Formula  Method  Remark  Energy per unit area required to separate the layers [J/m^2]
LuTe3 homobilayer  ML-r2SCAN+rVV10  this method failed a lab check  0.391
TaPt2S2 homobilayer  ML-r2SCAN+rVV10  this method failed a lab check  0.413
bilayer AgNH3I  ML-r2SCAN+rVV10  this method failed a lab check  0.303
bilayer HfSeTe  ML-r2SCAN+rVV10  this method failed a lab check  0.292